Surrogate-model predictions

Formula; Functional; Remark; Work of separation W_sep [J/m²]
Fm-3m Au(100) on Pm-3m AuZn(100); estimated r2SCAN+rVV10; -; 2.69
tetragonal NbP(001)/matlockite-type PbBrF(001); estimated r2SCAN+rVV10; this method failed a lab check: work of separation; 1.46
P4/mbm Nb3B2(111) on Pm-3m SmRh(100); estimated r2SCAN+rVV10; -; 4.69
Pnma PdSi(111) on P63/mmc Er(0001); estimated r2SCAN+rVV10; -; 3.52